Properties predicted by machine learning for real and hypothetical materials (not first-principles results)

According to ML-r2SCAN+rVV10, β-PbF2(110) grown on trigonal CaMg2As2(10-11) (remark: this method failed a lab check) has a W_sep of 0.88 J/m².